Surrogate-model predictions

P6/mmm YB2(11-20) on P63/mmc NiSb(0001); surrogate r2SCAN+rVV10; work of separation: 3.43 J m-2
tetragonal Ti$_{2}$N(110)/tetragonal PdHg(110) stack; surrogate r2SCAN+rVV10; work of separation: 3.24 J m-2
rhombohedral LiPb(01$\bar{1}$2)/cubic HfIr$_{3}$(100) stack; surrogate r2SCAN+rVV10; work of separation: 3.13 J m-2
NiAl(110)/MoO$_{2}$($\bar{1}$01); surrogate r2SCAN+rVV10 (remark: this method has passed no lab check, and failed one on pairs that react); work of separation: 1.79 J m-2
rhombohedral Sb(01$\bar{1}$5)/rhombohedral Sb$_{2}$Te$_{3}$(0001) stack; surrogate r2SCAN+rVV10 (remark: this method failed a lab check: work of separation); work of separation: 0.24 J m-2
cubic Ti$_{3}$AlN(100)/cubic LaP(100) stack; surrogate r2SCAN+rVV10 (remark: this method failed a lab check: work of separation); work of separation: 2.64 J m-2
trigonal PdTe$_{2}$(0001)/cubic HfMo$_{2}$(111) stack; surrogate r2SCAN+rVV10; work of separation: 2.9 J m-2
cubic Nb(110)/orthorhombic FeP$_{2}$(001) stack; surrogate r2SCAN+rVV10 (remark: this method failed a lab check: work of separation); work of separation: 4.23 J m-2
P-6m2 MoC(10-10) on Pbcn AlTaO4(001); surrogate r2SCAN+rVV10 (remark: this method failed a lab check: work of separation); work of separation: 0.89 J m-2
monoclinic InTaO$_{4}$(010)/rhombohedral NiTiO$_{3}$(10$\bar{1}$1) stack; surrogate r2SCAN+rVV10; work of separation: 1.33 J m-2
Cmcm YGe3(010) on R-3m Ba3P2O8(0001); surrogate r2SCAN+rVV10 (remark: this method failed a lab check: work of separation); work of separation: 0.56 J m-2
cubic Pt(110)/rhombohedral CuRhO$_{2}$(01$\bar{1}$2) stack; surrogate r2SCAN+rVV10 (remark: this method failed a lab check: work of separation); work of separation: 2.42 J m-2
Tl(0001) on W2B(101) (CuAl2 structure); surrogate r2SCAN+rVV10 (remark: this method has passed no lab check, and failed one on pairs that react); work of separation: 2.03 J m-2
cubic Xe(110)/tetragonal Bi$_{2}$O$_{2}$Se(101) stack; surrogate r2SCAN+rVV10; work of separation: 0.18 J m-2
hexagonal BaAgP(10$\bar{1}$0)/tetragonal MgF$_{2}$(110) stack; surrogate r2SCAN+rVV10; work of separation: 0.34 J m-2
cubic VTc(110)/orthorhombic Si$_{2}$CN$_{4}$(100) stack; surrogate r2SCAN+rVV10 (remark: this method failed a lab check: work of separation); work of separation: 2.17 J m-2
I4/mmm VNi3(001) on P-3m1 AgScSe2(10-12); surrogate r2SCAN+rVV10 (remark: this method failed a lab check: work of separation); work of separation: 2.16 J m-2
tetragonal NbGa$_{3}$(001)/hexagonal Ta$_{3}$AlC$_{2}$(0001) stack; surrogate r2SCAN+rVV10; work of separation: 4.6 J m-2
Tl(0001)/PbF$_{2}$(111); surrogate r2SCAN+rVV10 (remark: this method failed a lab check: a work of adhesion's change between two substrates); work of separation: 0.45 J m-2
hexagonal TaSi$_{2}$(0001)/rhombohedral Y$_{2}$C(0001) stack; surrogate r2SCAN+rVV10; work of separation: 3.03 J m-2
orthorhombic Nb$_{2}$B$_{3}$(010)/hexagonal Ru(0001) stack; surrogate r2SCAN+rVV10; work of separation: 4.81 J m-2
TiN(001) on BeAl2O4(100) (olivine structure); surrogate r2SCAN+rVV10 (remark: this method failed a lab check: a work of adhesion's change between two substrates); work of separation: 1.13 J m-2
tetragonal Ti$_{2}$N(110)/hexagonal CdS(10$\bar{1}$0) stack; surrogate r2SCAN+rVV10 (remark: this method failed a lab check: work of separation); work of separation: 3.03 J m-2
cubic Ti$_{2}$C(111)/rhombohedral MoS$_{2}$(0001) stack; surrogate r2SCAN+rVV10 (remark: this method failed a lab check: work of separation); work of separation: 3.37 J m-2
cubic TaIr$_{3}$(100)/tetragonal Sr$_{3}$Ti$_{2}$O$_{7}$(001) stack; surrogate r2SCAN+rVV10 (remark: this method failed a lab check: work of separation); work of separation: 2.76 J m-2
Ca(001)/LiGaO$_{2}$(100); surrogate r2SCAN+rVV10 (remark: this method failed a lab check: a work of adhesion's change between two substrates); work of separation: 2.37 J m-2
Pm-3m KTaO3(110) on I4/mmm Sr2TiO4(001); surrogate r2SCAN+rVV10; work of separation: 0.74 J m-2
rhombohedral CaCN$_{2}$(11$\bar{2}$0)/cubic RbF(100) stack; surrogate r2SCAN+rVV10; work of separation: 0.56 J m-2
hexagonal Co(0001)/cubic ScAuSn(110) stack; surrogate r2SCAN+rVV10 (remark: this method failed a lab check: work of separation); work of separation: 3.09 J m-2
orthorhombic Fe$_{3}$Al$_{2}$Si$_{4}$(010)/trigonal ZrTe$_{2}$(0001) stack; surrogate r2SCAN+rVV10; work of separation: 0.9 J m-2
Ir(001)/LaScO$_{3}$(010); surrogate r2SCAN+rVV10 (remark: this method failed a lab check: a work of adhesion's change between two substrates); work of separation: 1.61 J m-2
hexagonal PtSn(10$\bar{1}$0)/hexagonal ThNi$_{2}$(10$\bar{1}$0) stack; surrogate r2SCAN+rVV10; work of separation: 2.94 J m-2